Estimates for ideal, clean interfaces

When Ti (0001) in contact with Li2SiO3 (100) is calculated with ML-predicted r2SCAN+rVV10 (remark: this method failed a lab check: a work of adhesion's change between two substrates), the separation work is 1 J/m².
When the cubic YPt3 (110)/tetragonal InGaP2 (112) [zincblende (110)] interface is calculated with ML-predicted r2SCAN+rVV10 (remark: this method failed a lab check: work of separation), the ideal work of separation (W_sep) is 3.4 J/m².
We ran ML-predicted r2SCAN+rVV10 on the monoclinic Pd5B2 (100)/tetragonal Hf3Ge2 (110) interface and found that its ideal work of separation (W_sep) is 4 J/m².
We ran ML-predicted r2SCAN+rVV10 on Pm-3m LaSn3(110) on Cmcm ScSi(001) and found that its ideal work of separation (W_sep) is 1.6 J/m².
When the tetragonal NbRu (101)/trigonal IrGe4 (10-11) interface is calculated with ML-predicted r2SCAN+rVV10, the ideal work of separation (W_sep) is 3.4 J/m².
We ran ML-predicted r2SCAN+rVV10 on the TaN (10-10) (P-62m)/rhombohedral InF3 (0001) interface (remark: this method failed a lab check: work of separation) and found that its ideal work of separation (W_sep) is 2.4 J/m².
When the cubic Ag2O (100)/tetragonal BaZrN2 (001) interface is calculated with ML-predicted r2SCAN+rVV10, the ideal work of separation (W_sep) is 1.8 J/m².
When I-42m Cu2CdSnTe4(001) on Fm-3m NaCl(100) is calculated with ML-predicted r2SCAN+rVV10, the ideal work of separation (W_sep) is 0.2 J/m².
When the orthorhombic ZrTe5 (021)/cubic CdTe (110) interface is calculated with ML-predicted r2SCAN+rVV10 (remark: this method failed a lab check: work of separation), the ideal work of separation (W_sep) is 0.2 J/m².
We ran ML-predicted r2SCAN+rVV10 on Li (110) in contact with Li2SiO3 (100) (remark: this method failed a lab check: a work of adhesion's change between two substrates) and found that its separation work is 0.7 J/m².
We ran ML-predicted r2SCAN+rVV10 on the cubic BaSnO3 (110)/tetragonal AgAlS2 (101) interface and found that its ideal work of separation (W_sep) is 1 J/m².
When the orthorhombic CuSe2 (010)/tetragonal Cu2HgGeS4 (110) interface is calculated with ML-predicted r2SCAN+rVV10 (remark: this method failed a lab check: work of separation), the ideal work of separation (W_sep) is 0.6 J/m².
When the cubic ZrN (100)/hexagonal Os (0001) interface is calculated with ML-predicted r2SCAN+rVV10, the ideal work of separation (W_sep) is 3.1 J/m².
We ran ML-predicted r2SCAN+rVV10 on P63/mmc Co(10-10) on Fm-3m SrO(100) (remark: this method failed a lab check: work of separation) and found that its ideal work of separation (W_sep) is 0.8 J/m².
We ran ML-predicted r2SCAN+rVV10 on I-42m V3S(110) on Fm-3m ScN(100) (remark: this method failed a lab check: work of separation) and found that its ideal work of separation (W_sep) is 3.1 J/m².
We ran ML-predicted r2SCAN+rVV10 on P63/mmc Ru(0001) on P3221 SiO2(10-10) (remark: this method failed a lab check: work of separation) and found that its ideal work of separation (W_sep) is 2.7 J/m².
We ran ML-predicted r2SCAN+rVV10 on Pm-3m SrMg(100) on Pm-3m YB6(111) and found that its ideal work of separation (W_sep) is 1.3 J/m².
When Fm-3m CoSi2(111) on P63/mmc Mg(10-10) is calculated with ML-predicted r2SCAN+rVV10, the ideal work of separation (W_sep) is 2 J/m².
We ran ML-predicted r2SCAN+rVV10 on the orthorhombic Ag3Sn (100)/tetragonal CuAl2 (101) interface and found that its ideal work of separation (W_sep) is 1.8 J/m².
When the trigonal V6C5 (0001)/hexagonal CoSn (0001) interface is calculated with ML-predicted r2SCAN+rVV10, the ideal work of separation (W_sep) is 5.3 J/m².
We ran ML-predicted r2SCAN+rVV10 on the cubic Rh (100)/tetragonal TiSb2 (101) interface and found that its ideal work of separation (W_sep) is 4.1 J/m².
When the cubic NbO (100)/rhombohedral Bi (01-12) interface is calculated with ML-predicted r2SCAN+rVV10, the ideal work of separation (W_sep) is 2.1 J/m².
We ran ML-predicted r2SCAN+rVV10 on the cubic MgPd (110)/cubic KBr (110) interface (remark: this method failed a lab check: work of separation) and found that its ideal work of separation (W_sep) is 0.5 J/m².
We ran ML-predicted r2SCAN+rVV10 on the orthorhombic Cu3Al (001)/orthorhombic PdSi (101) interface and found that its ideal work of separation (W_sep) is 2.9 J/m².